Sn8Bi2Te (space group C2/m) | ML-r2SCAN | magnetic moment 0.00 μB/atom
Ca4PtZn (space group C2/c) | ML-r2SCAN | ρ0 × λ 25 ×10⁻¹⁶ Ω m²